Surrogate-model predictions

At the ML-HSE06 level, the nearest-neighbour configuration of the Te_O substitutional defect and the Cu-on-Be substitution in wurtzite BeO (space group P63mc) shows a binding energy (positive if they attract) (Cu_Be(+1) + Te_O(+2) → Cu_Be–Te_O(+3)) of 1.79 eV.
According to ML-estimated HSE06, Al occupying one Si site next to an interstitial N atom in Si-I has a neutral binding energy of 1.64 eV.
At the ML-HSE06 level, the Zr-on-In substitution next to Si occupying one In site in CuAu-I ordered InGaAs2 (an ordered alloy) shows a binding energy for all-neutral constituents of -0.28 eV.
At the surrogate HSE06 level, Nb replacing an In atom paired with Re on the Zn site in crystalline InGaZnO4, with Ga and Zn ordered in rows shows a neutral-state association energy of -0.28 eV.
At the ML-predicted HSE06 level, Ta at a Hf site next to Ti replacing a Hf atom in Hf0.5Zr0.5O2 in hafnia's polar orthorhombic form, with Hf and Zr in alternate (001) planes shows a binding energy of the +2 complex of 0.01 eV.
According to estimated HSE06, one Si atom in place of a host Ge atom and Zn substituting for Ge side by side in α-Ge has a stabilization energy of the pair in Si_Ge(0) + Zn_Ge(-2) → Si_Ge–Zn_Ge(-2) of -0.05 eV.
According to ML-estimated HSE06, substitutional Zr on the Mg site in the first coordination shell of S on the O sublattice in rock-salt MgO has a binding energy (positive if they attract) (Fermi level at mid-gap) of 0.11 eV.
At the surrogate HSE06 level, a nearest-neighbor pair of Fe at a Ga site and an Al atom occupying a Ga site in β-Ga2O3 shows a binding energy for E_F pinned at mid-gap of 0 eV.
According to estimated HSE06, Sn occupying one O site paired with a single Sb atom replacing Sn at nearest-neighbour distance in tetragonal rutile SnO2 has an equilibrium binding energy at mid-gap of -0.64 eV.
At the ML-predicted HSE06 level, a vacancy on the Zr site next to an extra, interstitial Cr atom in monoclinic ZrO2 (space group P21/c) shows a binding energy (positive if they attract) (between neutral defects) of 7.27 eV.
At the ML-estimated HSE06 level, the P_O-Zn_In pair in bixbyite In2O3 shows a binding energy (positive if they attract) (P_O(+1) + Zn_In(-1) → P_O–Zn_In(0)) of 1.34 eV.
At the estimated HSE06 level, interstitial N and a single Mg atom replacing Si on neighbouring sites in alpha-quartz SiO2 (space group P3221) shows a binding energy (positive if they attract) (Mg_Si(-2) + N_i(-1) → Mg_Si–N_i(-3)) of -1.48 eV.
According to ML-predicted HSE06, the 1NN complex of substitutional Zr on the Al site with the Y-on-Al substitution in α-Al2O3 (space group R-3c) has a reaction energy gain for Y_Al(0) + Zr_Al(-1) + e⁻ → Y_Al–Zr_Al(-2) of 0.97 eV.
At the ML-estimated HSE06 level, Ga on In's site next to interstitial F in zinc-blende InP shows a binding energy, neutral complex from neutral partners of 0.14 eV.
At the ML-predicted HSE06 level, Ti on Zn's site next to interstitial O in zinc-blende ZnS shows a pair binding energy at total charge 0 of 1.78 eV.
At the ML-HSE06 level, substitutional F on the O site and a single N atom replacing O side by side in tetragonal SrTiO3 (space group I4/mcm) shows an equilibrium binding energy at mid-gap of -0.04 eV.
At the ML-HSE06 level, a complex of a Cd_W substitution and an extra, interstitial Fe atom in 2H-WS2 (space group P63/mmc) shows a charge-conserving binding energy for Cd_W(-1) + Fe_i(+1) → Cd_W–Fe_i(0) of 1.88 eV.
According to ML-estimated HSE06, a complex of tin on the silicon site and a hydrogen interstitial in β-Si3N4 (space group P63/m) has an energy gain upon Sn_Si(0) + H_i(-1) → Sn_Si–H_i(-1) of 1.01 eV.
According to ML-HSE06, Mn substituting for C paired with a vacancy on the C site in 4H-SiC (space group P63mc) has a complex binding energy, Mn_C(0) + v_C(+1) → Mn_C–v_C(+1) of 2.32 eV.
According to ML-estimated HSE06, an interstitial Fe atom and Al occupying one Hf site side by side in monoclinic HfO2 (space group P21/c) has a neutral complex dissociation energy of 3.86 eV.
At the surrogate HSE06 level, selenium replacing a nitrogen atom paired with a titanium atom occupying a gallium site in wurtzite GaN shows an energy lowering upon pairing, Se_N(+1) + Ti_Ga(+1) → Se_N–Ti_Ga(+2) of -0.49 eV.
According to ML-predicted HSE06, interstitial Na beside an I_As substitution in zinc-blende GaAs has a reaction energy gain for I_As(0) + Na_i(+1) → I_As–Na_i(+1) of 0.13 eV.
According to surrogate HSE06, interstitial C next to interstitial K in bixbyite Sc2O3 has a charge-conserving binding energy for C_i(0) + K_i(+1) → C_i–K_i(+1) of 0.38 eV.
According to ML-HSE06, Cl in place of one N atom next to a Ni_i interstitial in c-BN has an energy released by the reaction Cl_N(+2) + Ni_i(+1) → Cl_N–Ni_i(+3) of -1.76 eV.